Estimates, from a fitted model

# ML-estimated Debye temperature θ_D [kelvins]; ML-estimated shear modulus [GPa]; ML-estimated total thermal conductivity [W m⁻¹ K⁻¹]; ML-estimated H_V [GPa]
P2₁3 NiSSc | 410, 56, 12.5, 6.2
P₆Pd₇Y₄ | 304, 57, 17.1, 4.59
Ba4Rh3O10 | 305, 38.4, 1.54, 6.2
GeV | 480, 93, 7.2, 7.2
B₂CeFe₃ | 473, 94, 14.0, 12.3
Pmma IMnTe₂ | 146, 12.0, 1.14, 0.94
NdPdZn | 207, 22.9, 13.1, 3.87
Fe₀.₆₁Rh₁.₃₉ | 428, 109, 41.0, 2.35
In₅ReRh | 222, 46.1, 8.5, 3.81
Cu₂Zn₀.₅Cd₀.₅SnS₄ | 286, 26.7, 2.80, 2.81
Rh₃Si₅Sm₂ | 382, 71, 10.0, 8.8
I4/mcm Zr2Zn | 304, 41.9, 15.2, 3.18
Ni₀.₈₅V₂Se₃.₂Te₀.₈ | 243, 32.1, 1.96, 3.30
NiRhSi | 411, 80, 12.3, 6.8
F₁₃I | 175, 5.5, 1.51, 0.90
ScS2 | 392, 38.4, 4.18, 4.21
Fm-3c ErBe13 | 885, 123, 49.9, 11.3
SrSc2(V2O7)2 | 417, 32.8, 3.02, 6.0
CSeTi₂ | 621, 108, 21.2, 7.0
Hf₉Mo₃.₈Se₀.₂NiO₀.₈₄ | 248, 60, 5.4, 7.4
Au₂Sb | 166, 24.2, 25.5, 1.92
GePd₂Yb | 193, 30.6, 12.5, 3.15
Cu₂ErSn₂ | 252, 36.2, 30.1, 2.79
BaMg₃Sn₂ | 273, 28.8, 2.53, 2.68